Neural-network predictions:

crystal & symmetry & method & work function [eV] \\
\hline
Ge2RuY (012) surface & No. 11 & ML-r²SCAN & 4.14 \\